Estimates, from a fitted model

For each compound: ML-estimated bandgap [eV]; ML-estimated bulk modulus B [gigapascals]; ML-estimated volume per atom [Å³]
Bi4H2O9Sr2 is 2.95, 43.4, 15.59
Rb2CaNb2Se11 is 1.46, 19.7, 28.8
Mn2PbS4 is 1.19, 44.5, 20.9
ClEuF is 3.44, 56, 19.51
Cu1.88Co0.222Mn0.518Fe0.38BO5 (P2_1/c) is 1.49, 123, 10.31
Cs4HgSb2 is 1.19, 12.7, 49.6
Na2Fe0.73B3.27Pd4O11 is 1.58, 77, 11.65
Fe3Ni2O4 (C2/m) is 1.55, 144, 10.62
Fe0.5Co0.5In2S4 is 1.22, 62, 21.5
Ba3Bi2.1Sn0.9Se8 is 0.81, 39.0, 30.6
BP0.2As0.8 is 1.88, 153, 13.17
Lu0.33Er0.67VTe4 is 0.17, 37.9, 28.1
Cu0.995Ce0.005O is 1.42, 117, 10.51
Cl2H2O7Sr is 7.63, 31.0, 12.91
AgNd3S3SrTe3 is 1.63, 53, 27.7